Machine-learning estimates, not calculations

| crystal | method | remark | W_sep [J m⁻²] |
|---|---|---|---|
| P6_3/mcm Hf5Si3(10-10) covered by Fd-3m LaRu2(110) | surrogate r2SCAN+rVV10 | - | 5.1 |
| Pnnm OsSb2(110) covered by Pm-3m ErMg(110) | surrogate r2SCAN+rVV10 | this method failed a lab check: work of separation | 2.4 |
| Fm-3m HfB12(100) covered by I4/mmm ZrH2(112) | surrogate r2SCAN+rVV10 | - | 3.4 |
| I4/mcm Ba3SiO5(112) covered by Fm-3m Co(100) | surrogate r2SCAN+rVV10 | this method failed a lab check: work of separation | 0.3 |
| Fm-3m TiC(100) on I4/mmm NbGa3(001) | surrogate r2SCAN+rVV10 | - | 2.2 |
| F-43m ScNiSb(110) covered by Pm-3m HoHg(100) | surrogate r2SCAN+rVV10 | this method failed a lab check: work of separation | 2.4 |
| Fd-3m Bi2Sn2O7(110) covered by I4/mcm Mo2B(101) | surrogate r2SCAN+rVV10 | this method failed a lab check: work of separation | 2.1 |
| Pm-3m Ni3Si(110) covered by P6_322 Ni3N(10-11) | surrogate r2SCAN+rVV10 | - | 4.5 |
| Cmc2_1 WP2(111) covered by I4/mmm Y2BiO2(103) | surrogate r2SCAN+rVV10 | - | 1.5 |
| Fm-3m Pt(100) on P63/mmc K3P(10-10) | surrogate r2SCAN+rVV10 | this method failed a lab check: work of separation | 1.2 |
| I4/m Ti5Se4(110) on I41/a HfGeO4(001) | surrogate r2SCAN+rVV10 | this method failed a lab check: work of separation | 1 |
| Pnma NiSi(001) covered by Immm V3B4(112) | surrogate r2SCAN+rVV10 | - | 3.3 |